Estimates for ideal, clean interfaces

Compound; Theory; Remark; Result
Nb3Al2C (100)/SiO2 (001) [I-42d] stack; ML-estimated r²SCAN+rVV10; this method failed a lab check: work of separation; interface separation energy 2.71 J/m2
Fm-3m Ni(100) on P4/mbm Hf3Si2(111); ML-estimated r²SCAN+rVV10; -; interface separation energy 4.41 J/m2
CuTe (001)/Y2SiO5 (11-1) stack; ML-estimated r²SCAN+rVV10; this method failed a lab check: work of separation; interface separation energy 0.37 J/m2
fcc Co (111)/TeO2 (101) stack; ML-estimated r²SCAN+rVV10; this method failed a lab check: work of separation; interface separation energy 1.5 J/m2
CuAl (001)/PrPt2 (100) stack; ML-estimated r²SCAN+rVV10; -; interface separation energy 3.38 J/m2
SrPd2 (100)/CoGe2 (111) stack; ML-estimated r²SCAN+rVV10; -; interface separation energy 2.55 J/m2
PtCoO2 (0001)/Ag3AsS4 (010) stack; ML-estimated r²SCAN+rVV10; this method failed a lab check: work of separation; interface separation energy 2.99 J/m2
Fd-3m TiW(100) [bcc (100)] on Pnma Cr3C2(001); ML-estimated r²SCAN+rVV10; -; interface separation energy 4.59 J/m2
AlB2-type YSi2 (10-10)/ilmenite-type CaSnO3 (10-14) stack; ML-estimated r²SCAN+rVV10; this method failed a lab check: work of separation; interface separation energy 1.37 J/m2
Ce (001) in contact with W2B (101); ML-estimated r²SCAN+rVV10; this method has passed no lab check, and failed one on pairs that react; work of interfacial separation per unit area 3.88 J/m2
Al (111)/BaO2 (001) stack; ML-estimated r²SCAN+rVV10; this method failed a lab check: work of separation; interface separation energy 3.29 J/m2
Pnma TiB(210) on Fm-3m Na2Te(111); ML-estimated r²SCAN+rVV10; this method failed a lab check: work of separation; interface separation energy 0.65 J/m2
La (111) in contact with Zr-ended Zr2SnC (0001); ML-estimated r²SCAN+rVV10; this method has passed no lab check, and failed one on pairs that react; work of interfacial separation per unit area 2.47 J/m2
Th3Sb4 (110)/trigonal SiO2 (10-11) stack; ML-estimated r²SCAN+rVV10; -; interface separation energy 2.31 J/m2
C2 Ni5Ge3(110) on R-3m NaN3(01-12); ML-estimated r²SCAN+rVV10; this method failed a lab check: work of separation; interface separation energy 0.74 J/m2
trigonal La2O3 (0001)/RbHoO2 (10-11) stack; ML-estimated r²SCAN+rVV10; -; interface separation energy 0.72 J/m2